crystal, method, remark, mean number of nearest neighbours around a cation
amorphous magnesium aluminum titanium hafnium oxide (Mg0.67Al0.18Ti0.08Hf0.07O1.24), ML-r2SCAN+rVV10, a learned potential made the glass, 4.91
amorphous Y68Mo32 oxynitride with 27% N, ML-r2SCAN+rVV10, a learned potential made the glass, 5.82
amorphous Si60B25Ti9Ge6 oxide, ML-r2SCAN+rVV10, a learned potential made the glass, 3.77
"amorphous BiON (42.3 at.% Bi, 46.2 at.% O and 11.5 at.% N)", ML-r2SCAN+rVV10, a learned potential made the glass, 4.77
amorphous Ga54Sn26In20 oxide, ML-r2SCAN+rVV10, a learned potential made the glass, 5.19
amorphous indium germanium zinc tin oxide (In0.42Ge0.24Zn0.22Sn0.12O1.57), ML-r2SCAN+rVV10, a learned potential made the glass, 5.13
amorphous In47Ag24Zn16H13 oxide, ML-r2SCAN+rVV10, a learned potential made the glass, 4.98
amorphous tellurium silicon lanthanum oxide (Te0.73Si0.16La0.11O1.945), ML-r2SCAN+rVV10, a learned potential made the glass, 4.42
amorphous tin gallium tellurium oxide (Sn0.8Ga0.13Te0.07O1.935), ML-r2SCAN+rVV10, a learned potential made the glass, 5.66
amorphous indium tin aluminum silicon oxide (In0.34Sn0.25Al0.21Si0.2O1.725), ML-r2SCAN+rVV10, a learned potential made the glass, 5.13
amorphous Zr42Ta30Hf28 oxide, ML-r2SCAN+rVV10, a learned potential made the glass, 6.31
amorphous Si37W28Ga21Zn14 oxide, ML-r2SCAN+rVV10, a learned potential made the glass, 4.34
amorphous Ca37Zn36Ni27 oxynitride with 17% N, ML-r2SCAN+rVV10, a learned potential made the glass, 4.73
"amorphous AlHfON (33.3 at.% Al, 8.9 at.% Hf, 38.2 at.% O and 19.7 at.% N)", ML-r2SCAN+rVV10, a learned potential made the glass, 4.64
"amorphous HfBaON (26 at.% Hf, 18 at.% Ba, 28 at.% O and 28 at.% N)", ML-r2SCAN+rVV10, a learned potential made the glass, 5.57
amorphous Te37Si34Ti29 oxide, ML-r2SCAN+rVV10, a learned potential made the glass, 4.33